Estimates, from a fitted model

# ML-estimated refractive index; ML-estimated high-frequency dielectric constant; ML-estimated formation enthalpy [eV/atom]; ML-estimated point of fusion [kelvin]
NbKB2O6: 1.78 3.21 -2.71 1300
SrTeSi2O8 (Cmcm): 1.66 2.79 -2.58 1600
Sr3Cr2Se12H12: 2.29 5.0 -0.67 790
BiSBr0.81Cl0.19: 2.95 8.3 -0.60 790
Ag0.95Au0.05Br: 2.23 4.66 -0.50 670
selenium dichloride: 2.05 4.19 -0.34 350
Pb2Cl0.25S0.75O5: 1.99 3.78 -1.36 1100
AlGeNBi4O8: 2.34 5.2 -1.55 1300
magnesium germanium arsenide: 3.24 9.7 -0.34 1100
Mg2Cs2S3O12 (P2_13): 1.55 2.41 -2.19 1000
MgC2N2: 1.42 2.11 -0.28 580
Mn0.93Zn0.07GeN2: 2.39 5.6 -0.40 1700
LuH2SNO7: 1.61 2.62 -1.70 760